La5YPd4Pt2 (space group C2/m) was studied in ML-r2SCAN+rVV10, where its free-carrier plasma frequency equals 3.04 eV.

Ba3Ir4Sn4 (space group I-43m) was studied in ML-r2SCAN, where its plasma energy ħω_p (r2SCAN) equals 2.21 eV.

monoclinic Cu₆AuSi (space group Cc) was studied in ML-r2SCAN, where its free-carrier plasma frequency equals 5.66 eV.

cubic Cs₇Pr₂₈SbOs₇Au₇ (space group F4̄3m) was studied in ML-r2SCAN, from the Fermi surface, where its directionally averaged Drude plasma energy equals 1.22 eV.

rhombohedral Ca₂PtAl (space group R3m) was studied in ML-r2SCAN+rVV10, where its free-carrier plasma frequency equals 4.49 eV.

tetragonal CaZr₃Zn₁₀Ga₉Ag₂ (space group I4/mmm) was studied in ML-r2SCAN, from the Fermi surface, where its directionally averaged Drude plasma energy equals 3.76 eV.

Within ML-r2SCAN, monoclinic Ti₆Zn₂Cu₄Ge₇ (space group Pm) is found to have a free-carrier plasma frequency of 2.17 eV.

Within ML-r2SCAN, from the Fermi surface, tetragonal ZrTa₃Al₆Co₂ (space group P4₂/m) is found to have a directionally averaged Drude plasma energy of 2.38 eV.

hexagonal YSn₂GeBi₂Rh₆ (space group P6̄m2) was studied in ML-r2SCAN, where its plasma energy ħω_p (r2SCAN) equals 4.21 eV.

Within ML-r2SCAN, monoclinic CrMn₅Ru₂ (space group C2) is found to have a free-carrier plasma frequency of 2.32 eV.

Within ML-r2SCAN, monoclinic Li₆GdInHg₃ (space group P2₁/m) is found to have a free-carrier plasma frequency of 3.74 eV.

Sc6AgAl2 (space group P42/mnm) was studied in ML-r2SCAN, where its free-carrier plasma frequency equals 1.76 eV.

orthorhombic Sn₂In (space group Pnma) was studied in ML-r2SCAN, where its free-carrier plasma frequency equals 7.28 eV.

Within ML-r2SCAN, orthorhombic Sc₃MgCr₈ (space group Cmmm) is found to have a free-carrier plasma frequency of 1.81 eV.

orthorhombic Ni₅Ir (space group Cmmm) was studied in ML-r2SCAN, where its free-carrier plasma frequency equals 5.58 eV.

Within ML-r2SCAN, NiTc2 (space group P63/mmc) is found to have a free-carrier plasma frequency of 4.92 eV.